Approximate values from a learned model for real and hypothetical materials:

ML-DFT (r2SCAN) gives RhBa2Ge2 [C2/m] a G of 18.1 GPa.
ML-DFT (r2SCAN) predicts that Al2PtCu2B2 [Cmmm] has a G of 79 GPa.
ML-r²SCAN+rVV10 gives Mg2Ca7As2Te6 [P-3m1] a G of 30.1 GPa.
ML-DFT (r2SCAN) gives Sr2OC2 [I41/amd] a G of 28.2 GPa.
ML-r²SCAN+U gives NaLi3Si8O20 [Cm] a G of 28.3 GPa.
ML-r²SCAN+rVV10 predicts that (CH7N4)(N2SeO2F5) [P-1] has a G of 8.6 GPa.
ML-DFT (r2SCAN) predicts that τ-boride Sn2Ni21B6 has a G of 86 GPa.
ML-DFT (r2SCAN) predicts that Sn4Cu4Ho3 [Immm] has a G of 58 GPa.
ML-r²SCAN+rVV10 predicts that Ge(HPO4)2·H2O [P21/c] has a G of 29.4 GPa.
ML-DFT (r2SCAN) predicts that Rb3PtO4 [P2/c] has a G of 15.3 GPa.
ML-r²SCAN+rVV10 gives Mg(CH5N3)6(BH4)2 [R-3] a G of 5.8 GPa.
ML-DFT (r2SCAN) gives Sn4Ga2Mn6Mo [P6/mmm] a G of 57 GPa.
ML-DFT (r2SCAN) predicts that Au15Pd4Sn2Y14Ba3 [Pmc21] has a G of 26.6 GPa.
ML-r²SCAN+U gives IrNi4Cd12LiO18 [P4/nmm] a G of 55 GPa.
ML-DFT (r2SCAN) gives Mo3Na2O10 [Imma] a G of 28.1 GPa.
ML-DFT (PBEsol) predicts that GaSi5 [Pm-3n] has a G of 31.5 GPa.